ML-r2SCAN+rVV10 gives Ac4LaYAg6S12 in P2_1, no. 4 a mean electron effective mass of 0.7 m_e.
ML-r2SCAN+rVV10 predicts that C9H6N2O2S in P-1, no. 2 has a mean electron effective mass of 6 m_e.